Surrogate-model predictions (not first-principles results).

With ML-HSE06 + SOC, we obtain for the In₀.₁₈₇₅Ga₀.₈₁₂₅As₀.₆₂₅P₀.₃₇₅/In₀.₁₂₅Al₀.₈₇₅P₀.₇₅Sb₀.₂₅ heterojunction, (001) orientation, at the in-plane lattice constant of InP (remark: this method failed a lab check) a hole barrier from the first layer into the second of 0.23 eV.
Calculations on Fe₄K₆Nb₃O₂₄Ta₃ in P2₁ with ML-HSE06, on the structure from r2SCAN yield an electronic permittivity in HSE06 of 4.20.
Calculations on SrYGa12Rh8 in P4/mbm with ML-r²SCAN yield an estimated band gap of 0.00 eV.
With ML-r²SCAN, we obtain for Al₅As₅Ba₂Bi in P3m1 a shear modulus of 30.1 GPa.
With ML-r2SCAN+rVV10, we obtain for Hf₃Li₂S₄SeTe₂ in P4/mmm (at 300 K) an isotopically pure lattice thermal conductivity of 5.8 W/(m K).
With ML-r²SCAN, we obtain for a V_Ga× center in GaNbPd in P6̄2m (Ga-rich) a formation energy of 2.57 eV.
With ML-r²SCAN, we obtain for SnTiZr in P6̄2m a plasma frequency of 1.92 eV.
Calculations on v_O migration in CuO₃V in Pna2₁ (ion charge: -2, path: the easiest) with ML-r2SCAN+U on a learned potential's paths yield a migration barrier of 0.47 eV.
Calculations on F₅La₂ in P2₁/m with ML-r2SCAN+rVV10 and PBEsol yield an electronic permittivity of 4.35.
With ML-r2SCAN+rVV10, we obtain for glassy Al₂O₃-La₂O₃-SrO (molar ratio 46.8:33.3:19.8) (remark: a learned potential made the glass) a Young's modulus of 90 GPa.
With ML-r2SCAN+rVV10, we obtain for glassy Te₃₄Ca₂₇Se₂₂S₁₇ (remark: a learned potential made the glass) a formation energy of -0.74 eV/atom.
With ML-r²SCAN, we obtain for NbB2 on Si(111) an interface energy of 1.33 J/m².